ML estimates for real and hypothetical materials.

ML-r2SCAN meta-GGA predicts that the (110) facet of InZr$_{2}$TiN$_{5}$ (space group Pnma, No. 62) (from the bulk band edges) has an ionization energy of 4.78 eV.
ML-HSE06+SOC gives the GaP$_{0.3125}$As$_{0.6875}$–In$_{0.125}$Ga$_{0.875}$As$_{0.5625}$P$_{0.4375}$ heterointerface (substrate: GaAs(001)) (remark: this method failed a lab check) a hole barrier from the first layer into the second of 0.07 eV.